Approximate values: calculated results with some random noise added.

In approximate DFT-r2SCAN, the segregation energy per defect associated with a Σ13(510) boundary in molybdenum decorated with sulfur at interstitial void 1 is -3.6 eV.
Approximate r2SCAN (Ansatz, on a learned potential's structure, coarse mesh) | a Σ11(113) grain boundary in Rh with P in hole 1 and H in hole 2 | segregation energy per defect | -0.9 eV
The approximate DFT-r2SCAN data give the segregation energy per defect for a Σ13(510) GB in W with S_i at site 3 and S_W at the tight site (×2 cell) as -1.9 eV.
The approximate HSE06 (Ansatz, on a learned potential's structure, coarse mesh) result for the segregation energy per defect of the second variant of the (11-23) grain boundary in ruthenium with both its loosely packed atom and its tightly packed atom missing is -1.30 eV.
Approximate r2SCAN (Ansatz, relaxing) puts the segregation energy per defect for the Ru (10-13) grain boundary (structure 2) with vacancies at the loose and tight sites in a 2-fold supercell at about 0.01 eV.
The approximate DFT-r2SCAN functional places the segregation energy per defect for the second variant of the Σ11(332) rhodium grain boundary with carbon in interstice 1, hydrogen in interstice 2, the host atom at the large-volume site replaced by sulfur and the one at the small-volume site by carbon at -0.35 eV.
Approximate DFT-r2SCAN segregation energy per defect for a Σ5(210) Cu GB with S_Cu at the tight site in a cell enlarged by a factor of 2: about -0.7 eV.
The approximate HSE06 (Ansatz, on a learned potential's structure, mesh ang: 32) data give the segregation energy per defect for Mo Σ11(332) with S_i at GB site 2 as -3.01 eV.
The approximate DFT-r2SCAN segregation energy per defect for a Σ3 (111) twin boundary in molybdenum with sulfur replacing the host atom at the spacious site is about -2.75 eV.
The approximate DFT-r2SCAN data give the segregation energy per defect for the Ru (11-24) grain boundary with substitutional C at the tight site as -0.88 eV.
Estimated segregation energy per defect for a Σ5 twist (100) grain boundary in Cu with S in hole 2 and S in hole 3 and C for its roomy atom and its tight atom taken out (approximate r2SCAN+rVV10 (VASP, on a learned potential's structure, mesh ang: 32)): -0.20 eV.
Approximate r2SCAN (Ansatz, relaxing) predicts the segregation energy per defect for a Σ5(310) grain boundary in Cu with C in hole 1 and S for its roomy atom to be about -0.5 eV.
